Within ML-r2SCAN and r2SCAN+rVV10, W<sub>3</sub>MoSe<sub>2</sub>S<sub>6</sub> in P3m1 is found to have a static permittivity of 11.
Sc<sub>2</sub>CdS<sub>4</sub> thiospinel was studied in ML-r2SCAN and r2SCAN+rVV10, where its static permittivity equals 15.
Within ML-r2SCAN+rVV10 and HSE06, BAsO<sub>4</sub> (boron arsenate) in Cc is found to have a static permittivity of 5.6.
Within ML-HSE, ThSn3O8 in P2/c is found to have a static permittivity of 15.
NaCdNbO<sub>4</sub> in Pnma was studied in ML-r²SCAN, where its static permittivity equals 10.
LiRhF<sub>7</sub> in P2<sub>1</sub> was studied in ML-r2SCAN+U and HSE06, where its static permittivity equals 6.4.
CdGeAs<sub>2</sub>PdO<sub>10</sub> in Pbcm was studied in ML-r²SCAN, where its static permittivity equals 11.
Within ML-r²SCAN, CaLu<sub>3</sub>BiSi<sub>3</sub>O<sub>13</sub> in P-3 is found to have a static permittivity of 16.
CdCrO<sub>4</sub>·H<sub>2</sub>O in C2/c was studied in ML-r²SCAN, where its static permittivity equals 8.
Within ML-r2SCAN and r2SCAN+rVV10, ordered Hg<sub>0.25</sub>Zn<sub>0.75</sub>S in Pmn2<sub>1</sub> is found to have a static permittivity of 10.
Within ML-r²SCAN, Li2Cr2O7 in P21/c is found to have a static permittivity of 8.
NaMg2InTe4 in I-42m was studied in ML-r2SCAN and r2SCAN+rVV10, where its static permittivity equals 8.
Within ML-r2SCAN and HSE06, AgGaPO<sub>4</sub> in P2<sub>1</sub>/c is found to have a static permittivity of 7.
AgInSc<sub>4</sub>Se<sub>8</sub> in Pbca was studied in ML-r2SCAN and r2SCAN+rVV10, where its static permittivity equals 18.
Within ML-r2SCAN+rVV10, SrMgSiS<sub>4</sub> in Pnn2 is found to have a static permittivity of 10.
Within ML-r2SCAN and r2SCAN+rVV10, BaGe<sub>5</sub>TeS<sub>8</sub> in R3 is found to have a static permittivity of 13.
Within ML-r²SCAN, IrPS in Pca2<sub>1</sub> is found to have a static permittivity of 16.
AlCdInS<sub>4</sub> in P2 was studied in ML-HSEsol, where its static permittivity equals 8.
Within ML-r2SCAN and r2SCAN+rVV10, SrHf7TeH2O18 in P-1 is found to have a static permittivity of 16.
GeSeS in I-42d was studied in ML-r2SCAN and r2SCAN+rVV10, where its static permittivity equals 8.
Within ML-r2SCAN and r2SCAN+rVV10, Ba<sub>2</sub>Hf<sub>2</sub>GeTe<sub>8</sub> in Cc is found to have a static permittivity of 20.
Within ML-r2SCAN and r2SCAN+rVV10, K4Rb4Hg2BiAs3 in P3m1 is found to have a static permittivity of 11.
Within ML-r2SCAN and r2SCAN+rVV10, Sr4GeSe5 in I4 is found to have a static permittivity of 25.
Li2CoCrS4 in C2/m was studied in ML-r2SCAN and r2SCAN+rVV10, where its static permittivity equals 16.